Formula	Theory	Remark	Predicted E<sub>Tauc</sub> [eV]
amorphous Si75Sn25 oxynitride with 8% N	ML-r2SCAN with HSE06's shift	a learned potential made the glass; this method failed a lab check	4.26
amorphous Y67Ta21Si12 oxide	ML-r2SCAN with HSE06's shift	a learned potential made the glass; this method failed a lab check	5.22
glassy As<sub>0.38</sub>Se<sub>0.3</sub>Ge<sub>0.19</sub>Pb<sub>0.13</sub>	ML-r2SCAN with HSE06's shift	a learned potential made the glass; this method failed a lab check	0.84
glassy Te<sub>0.39</sub>Se<sub>0.35</sub>Ga<sub>0.26</sub>	ML-r2SCAN with HSE06's shift	a learned potential made the glass; this method failed a lab check	0.85
glassy Ta<sub>0.77</sub>Zr<sub>0.23</sub>O<sub>x</sub>	ML-r2SCAN with HSE06's shift	a learned potential made the glass; this method failed a lab check	4.70
glassy ZrGeO<sub>x</sub> (Zr:Ge = 94:6)	ML-r2SCAN with HSE06's shift	a learned potential made the glass; this method failed a lab check	5.07
glassy Se<sub>0.51</sub>Ge<sub>0.19</sub>As<sub>0.17</sub>Sr<sub>0.13</sub>	ML-r2SCAN with HSE06's shift	a learned potential made the glass; this method failed a lab check	1.67
glassy Se<sub>0.53</sub>Ag<sub>0.27</sub>Si<sub>0.2</sub>	ML-r2SCAN with HSE06's shift	a learned potential made the glass; this method failed a lab check	1.65
amorphous Hf47La31Co22 oxide	ML-r2SCAN with HSE06's shift	a learned potential made the glass; this method failed a lab check	4.41
amorphous Si85Zr12Mg3 oxynitride with 43% N	ML-r2SCAN with HSE06's shift	a learned potential made the glass; this method failed a lab check	3.93
glassy As<sub>0.52</sub>Te<sub>0.26</sub>Ge<sub>0.22</sub>	ML-r2SCAN with HSE06's shift	a learned potential made the glass; this method failed a lab check	0.63
glassy Ta<sub>0.5</sub>Y<sub>0.35</sub>Ti<sub>0.15</sub>O<sub>2.07</sub>	ML-r2SCAN with HSE06's shift	a learned potential made the glass; this method failed a lab check	4.54